Learned estimates of DFT results for known or invented materials (not first-principles results).

Calculations on melt-quenched amorphous cobalt-zirconium-iron-boron (64 at.% Co, 9 at.% Zr, 6 at.% Fe and 21 at.% B) with ML-r2SCAN (remark: a learned potential made the glass; the modulus is about 15% above a fully relaxed glass's) yield a Young's modulus of elasticity of 173 GPa. With ML-r²SCAN+rVV10, we obtain for amorphous Si66Te34 oxide (remark: a learned potential made the glass) a Young's modulus of elasticity of 55 GPa. With ML-r²SCAN+rVV10, we obtain for glassy Al27.3Ba10.1B4.6O58 (remark: a learned potential made the glass) a Young's modulus of elasticity of 74 GPa. With ML-r²SCAN+rVV10, we obtain for glassy Si23.3Al10Mg2.5O64.2 (remark: a learned potential made the glass) a Young's modulus of elasticity of 80 GPa. With ML-r²SCAN+rVV10, we obtain for glassy In24Sn10.5Zn4.3O61.2 (remark: a learned potential made the glass) a Young's modulus of elasticity of 112 GPa. With ML-r²SCAN+rVV10, we obtain for glassy Mg17.6Si15.7Al7.4Sr5.5O30.1N23.7 (remark: a learned potential made the glass) a Young's modulus of elasticity of 130 GPa. With ML-r²SCAN+rVV10, we obtain for glassy Zn30.8In5.6W3.5Zr3.5O56.6 (remark: a learned potential made the glass) a Young's modulus of elasticity of 94 GPa. Calculations on glassy Hf16.2Sn11.1B3.8Bi3.5O65.5 with ML-r²SCAN+rVV10 (remark: a learned potential made the glass) yield a Young's modulus of elasticity of 118 GPa. With ML-r²SCAN+rVV10, we obtain for amorphous La37Bi36W20Te7 oxide (remark: a learned potential made the glass) a Young's modulus of elasticity of 49.0 GPa. Calculations on glassy sodium-tantalum-hydrogen (60 at.% Na, 27 at.% Ta and 13 at.% H, density 2.484 g/cm³) with ML-r²SCAN+rVV10 (remark: a learned potential made the glass) yield a Young's modulus of elasticity of 43.2 GPa. With ML-r²SCAN+rVV10, we obtain for glassy zinc-germanium-tellurium-sulfur (14 at.% Zn, 27 at.% Ge, 31 at.% Te and 28 at.% S) (remark: a learned potential made the glass) a Young's modulus of elasticity of 28.2 GPa. Calculations on amorphous As25Te75 with ML-r²SCAN+rVV10 (remark: a learned potential made the glass) yield a Young's modulus of elasticity of 18.8 GPa. Calculations on glassy Ga18.1Mg11.7Sn10.5O59.8 with ML-r²SCAN+rVV10 (remark: a learned potential made the glass) yield a Young's modulus of elasticity of 125 GPa. With ML-r²SCAN+rVV10, we obtain for glassy Si19.2Zr9.6Bi5.5O65.8 (remark: a learned potential made the glass) a Young's modulus of elasticity of 70 GPa. Calculations on glassy tin-germanium-tellurium-sulfur (12 at.% Sn, 58 at.% Ge, 21 at.% Te and 9 at.% S) with ML-r²SCAN+rVV10 (remark: a learned potential made the glass) yield a Young's modulus of elasticity of 47.7 GPa. Calculations on glassy titanium-selenium (16 at.% Ti and 84 at.% Se) with ML-r²SCAN+rVV10 (remark: a learned potential made the glass) yield a Young's modulus of elasticity of 17.3 GPa. With ML-r²SCAN+rVV10, we obtain for glassy arsenic-antimony-selenium (58 at.% As, 15 at.% Sb and 27 at.% Se) (remark: a learned potential made the glass) a Young's modulus of elasticity of 23.2 GPa. With ML-r²SCAN+rVV10, we obtain for glassy Y15.4In10.5Hf9.4Sn2.3O62.3 (remark: a learned potential made the glass) a Young's modulus of elasticity of 119 GPa. Calculations on amorphous Zn77W14In4Ga5 oxide with ML-r²SCAN+rVV10 (remark: a learned potential made the glass) yield a Young's modulus of elasticity of 81 GPa. Calculations on glassy iron-boron-phosphorus (6 at.% Fe, 48 at.% B and 46 at.% P) with ML-r2SCAN (remark: a learned potential made the glass; the modulus is about 15% above a fully relaxed glass's) yield a Young's modulus of elasticity of 136 GPa. Calculations on glassy antimony-tellurium-selenium-sulfur (37 at.% Sb, 5 at.% Te, 35 at.% Se and 23 at.% S) with ML-r²SCAN+rVV10 (remark: a learned potential made the glass) yield a Young's modulus of elasticity of 19.8 GPa. With ML-r²SCAN+rVV10, we obtain for glassy arsenic-tellurium-selenium (2 at.% As, 7 at.% Te and 91 at.% Se) (remark: a learned potential made the glass) a Young's modulus of elasticity of 12.1 GPa. With ML-r2SCAN, we obtain for glassy zirconium-nickel-boron (7 at.% Zr, 5 at.% Ni and 88 at.% B) (remark: a learned potential made the glass; the modulus is about 15% above a fully relaxed glass's) a Young's modulus of elasticity of 241 GPa. Calculations on glassy Hf22.7Zr7.8Si3.4O62.8N3.3 with ML-r²SCAN+rVV10 (remark: a learned potential made the glass) yield a Young's modulus of elasticity of 141 GPa.